Estimated by a model fitted to DFT

formula  method  separation work [J/m2]
Mo2N(001) (I4_1/amd) deposited on MnAl(001) (P4/mmm)  ML-predicted r²SCAN+rVV10  3.52
Au(100) (Fm-3m) deposited on NiGe(001) (Pnma)  ML-predicted r²SCAN+rVV10  2.38